Surrogate-model predictions.

Task: estimate the ML-DFT (r2SCAN) result for Ca3MgZrS7O27 [P1, triclinic].
Answer: elastic constant (C13) 28 GPa